Surrogate-model predictions

crystal & theory & remark & result \\
\hline
Pnnm PtGe2(010) on Fm-3m Ir(111) & ML-r2SCAN+rVV10 & - & work of interfacial separation 3.3 J/m2 \\
Cmcm YGe(001) on Fm-3m ThN(111) & ML-r2SCAN+rVV10 & - & work of interfacial separation 1.87 J/m2 \\
Fe3Al2Si4(001)/PtS(100) & ML-r2SCAN+rVV10 & this method failed a lab check: work of separation & work of interfacial separation 3.5 J/m2 \\
V3B4(001)/Y2O3(110) & ML-r2SCAN+rVV10 & this method failed a lab check: work of separation & work of interfacial separation 1.84 J/m2 \\
CoAl(110) on MoO3(100) (molybdite structure) & ML-r2SCAN+rVV10 & this method failed a lab check: a work of adhesion's change between two substrates & work of separation (WoS) 1.54 J/m2 \\
Pm-3m TbMg(111) on F-43m YNiBi(110) & ML-r2SCAN+rVV10 & this method failed a lab check: work of separation & work of interfacial separation 2.07 J/m2 \\
Rh(111)/BaAu2O4(110) & ML-r2SCAN+rVV10 & this method failed a lab check: work of separation & work of interfacial separation 1.84 J/m2 \\
CoAl2O4(100)/BaH2(100) & ML-r2SCAN+rVV10 & - & work of interfacial separation 2.11 J/m2 \\
CeO2(110)/HgCdTe2(001) [zincblende (100)] & ML-r2SCAN+rVV10 & - & work of interfacial separation 0.38 J/m2 \\
Co(0001) on RuSi(110) (caesium chloride structure) & ML-r2SCAN+rVV10 & this method has passed no lab check, and failed one on pairs that react & work of separation (WoS) 3.82 J/m2 \\
Hf(0001)/HfSi(111) interface & ML-r2SCAN+rVV10 & this method has passed no lab check, and failed one on pairs that react & work of separation (WoS) 3.61 J/m2 \\
Bi2Ru2O7(100)/fcc Co(110) & ML-r2SCAN+rVV10 & - & work of interfacial separation 2.29 J/m2 \\
Co2Si(100)/Nb(110) & ML-r2SCAN+rVV10 & - & work of interfacial separation 5.13 J/m2 \\
Mg(10-10)/NaMgF3(001) & ML-r2SCAN+rVV10 & this method failed a lab check: work of separation & work of interfacial separation 0.62 J/m2 \\
P63mc CuI(10-10) on P63mc CdS(10-10) & ML-r2SCAN+rVV10 & - & work of interfacial separation 0.68 J/m2 \\
CaGeN2(110)/TlF3(101) & ML-r2SCAN+rVV10 & - & work of interfacial separation 2.32 J/m2 \\